Estimates for ideal, clean interfaces

Pm-3m HoRh(110) on Pm-3m LaAlO3(110) by ML-r2SCAN+rVV10 (remark: this method failed a lab check: work of separation) -> work per unit area to separate the interface into two free surfaces 1.8 J m⁻²
Cmmm Nb5B6(010) on a R-3c Ni3C(10-14) substrate by ML-r2SCAN+rVV10 -> work per unit area to separate the interface into two free surfaces 5.2 J m⁻²
Pm-3m Ca3PN(100) on P4/nmm BiOI(001) by ML-r2SCAN+rVV10 -> work per unit area to separate the interface into two free surfaces 0.4 J m⁻²
Ccce AuSn4(110) on a Pm-3m FeCo(110) substrate by ML-r2SCAN+rVV10 -> work per unit area to separate the interface into two free surfaces 2.7 J m⁻²
Pm-3m SrTiO3(110) on a P21/c Ba3P14(010) substrate by ML-r2SCAN+rVV10 -> work per unit area to separate the interface into two free surfaces 0.9 J m⁻²
Fm-3m LaSb(100) on P21/c Pt5Se4(001) by ML-r2SCAN+rVV10 -> work per unit area to separate the interface into two free surfaces 1.4 J m⁻²
P63/mmc Mo2GaC(0001) on Pnma MgB4(001) by ML-r2SCAN+rVV10 (remark: this method failed a lab check: work of separation) -> work per unit area to separate the interface into two free surfaces 5.3 J m⁻²
F-43m BAs(111)B on a Fm-3m Li2O(111) substrate by ML-r2SCAN+rVV10 -> work per unit area to separate the interface into two free surfaces 1.8 J m⁻²